Q: What does ML-r²SCAN give for scandium aluminum tin germanide (Sc12Al6Sn9Ge4) (space group R-3, No. 148)?
A: The smallest principal Drude plasma energy ħω_p is 1.9 eV.

Task: estimate the ML-r2SCAN+rVV10 result for Mg4CrO4N (space group I4/mmm, No. 139).
Answer: maximum local magnetic moment 2.3 μB

Q: What does ML-r²SCAN give for the La-Mg-Rh compound LaMg7Rh5 (space group Imm2, No. 44)?
A: The energy of the lowest plasmon mode is 11 eV.

Q: What does ML-r²SCAN give for the Al-Co-Ir-Pt compound AlCo2Ir11Pt2 (space group P-1, No. 2)?
A: The longitudinal speed of sound is 5.2 km s⁻¹.

Q: What does ML-r2SCAN+rVV10 give for WTcSe2S2 (space group P3m1, No. 156)?
A: The elastic stiffness C13 is 11 GPa.

Q: What does ML-r2SCAN+rVV10 shifted to the HSE06 gap give for Rb3SiS3 (space group P3m1, No. 156)?
A: The birefringence at 589 nm is 0.03.

Q: What does ML-r²SCAN give for the La-Ni-Zn-Mn compound La2Ni3ZnMn4 (space group P-4m2, No. 115)?
A: The DOS at the Fermi level is 0.6 per eV per atom.

Task: estimate the ML-r2SCAN+rVV10 result for a film of LiCoO2(10-14) on hexagonal GaN(10-10).
Answer: interfacial dipole energy -0.8 eV